Values estimated by a neural network for known or invented materials.

ML-r2SCAN+rVV10 predicts that RbIn4As3S2 (No. 115) has a hole mass of 0.58 m_e.

ML-r2SCAN gives LaY3B4O12 (No. 6) a hole mass of 2.97 m_e.

ML-r2SCAN predicts that Li5ReN4 (Pmmn) has a hole mass of 2.17 m_e.

ML-r2SCAN predicts that Sr2RhO5 (P21/c) has a hole mass of 10.6 m_e.